At the ML-DFT (r2SCAN) level, BaSi on GaN(000-1) shows an interfacial energy γ of 0.91 J/m^2.